Values estimated by a neural network for known or invented materials

We ran ML-r2SCAN+rVV10 on monolayer Bi2Te3 contacted by Os (10-10) and found that its unrelaxed work of separation W_sep is 3.2 J m⁻². We ran ML-r2SCAN+rVV10 on monolayer WSSe (S side down) contacted by Cu (100) and found that its unrelaxed work of separation W_sep is 1.0 J m⁻². We ran ML-r2SCAN+rVV10 on monolayer GaTe on Pb(100) and found that its unrelaxed work of separation W_sep is 0.3 J m⁻². When monolayer SnSe contacted by Pt (100) is calculated with ML-r2SCAN+rVV10, the unrelaxed work of separation W_sep is 2.7 J m⁻².